About these data: all values are estimated by a machine-learned model of the named method and are neither calculated nor measured. Some random noise has been added.

Note on Na at an interstitial site at the Si(111) face beneath a layer of WGe2 (remark: an idealized interface): best-site segregation energy (interface minus semiconductor interior) with estimated r2SCAN is about -0.3 eV.
With the estimated r2SCAN functional, the segregation energy (minimum dopant energy over interface sites minus its energy within the semiconductor) for a single Mn interstitial at the boundary between Ge(001) and a film of Zn (remark: an idealized interface) works out to -1.9 eV.
Based on estimated r2SCAN, the interfacial dopant segregation energy for an interface between La (fcc) and Si(001) containing one Co atom in an interstitial position (remark: an idealized interface) is estimated at -1.9 eV.
Density functional theory with estimated r2SCAN puts the best-site segregation energy for an interstitial Cu atom placed at the VSi2 (CrSi2 type)-on-Ge(111) interface (remark: an idealized interface) at -1.9 eV.
Based on estimated r2SCAN, the best-site segregation energy (interface minus semiconductor interior) for an extra S atom between lattice sites placed at the Rh2Ge (Co2Si type)-on-Si(001) interface (remark: an idealized interface) is estimated at -2.0 eV.
Within estimated r2SCAN, the interfacial segregation energy for an interstitial H atom at the Si(110) face beneath a layer of ZrH (remark: an idealized interface) comes to -1.3 eV.
The short answer is that the estimated r2SCAN interface segregation energy (lowest-energy interface site minus semiconductor bulk site) for an interstitial Li atom at the junction of YGe (CrB type) and Si(111) (remark: an idealized interface) is -0.4 eV.
The estimated r2SCAN data give the dopant segregation energy (positive if the dopant prefers the semiconductor interior to every interface site) for an extra Fe atom between lattice sites located at the SiGe3(001)/amorphous Hf0.7Ga0.3O1.85 boundary (remark: an idealized interface; a learned potential made the glass) as about -0.09 eV.
For the segregation energy (best interface site versus semiconductor bulk, negative values favour pile-up) for Os (hcp) on Si(111) with substitutional P at the interface (remark: an idealized interface), the estimated r2SCAN value is -0.9 eV.
Checked the estimated r2SCAN bulk-to-interface segregation energy for Ru at an interstitial site at the Ni2Ge (Co2Si type)/Ge(001) interface (remark: an idealized interface) and got -3.0 eV.
The estimated r2SCAN prediction for the minimum segregation energy (interface minus semiconductor interior, at the most favourable site) of the O interstitial at the interface of SiGe(110) with an overlayer of Cr (remark: an idealized interface) is -1.3 eV.
In the case of P on the Si sublattice at the PtZn/Si(001) interface (remark: an idealized interface), the interfacial segregation energy (energy at the preferred interface site, taking the semiconductor interior as zero) from estimated r2SCAN is about -0.9 eV.
Our estimated r2SCAN estimate of the interface segregation energy (referenced to the dopant inside the semiconductor, negative if the best interface site attracts it) for In at a site normally held by Ge at the Ge(111) face beneath a layer of VSn2 (relaxed from COD 1528218) (remark: an idealized interface) is -0.6 eV.
The estimated r2SCAN result for the solute segregation energy (energy with the dopant at its preferred interface site less that with it in the semiconductor) of As at a site normally held by Si where ScIr meets Si(110) (remark: an idealized interface) is -1.19 eV.
Estimated dopant segregation energy (positive if the dopant prefers the semiconductor interior to every interface site) for the GdSi (FeB type)/Si(110) heterointerface hosting the Fe interstitial (remark: an idealized interface) (estimated r2SCAN): -2.5 eV.
In the case of Si occupying one Ge site at the interface that Ge(111) forms with Ag (fcc) (remark: an idealized interface), the interface segregation energy from estimated r2SCAN is about 0.12 eV.
The estimated r2SCAN result for the best-site segregation energy of an interstitial F atom at an interface site in the ScPd2Ga/Si(001) stack (remark: an idealized interface) is -1.83 eV.
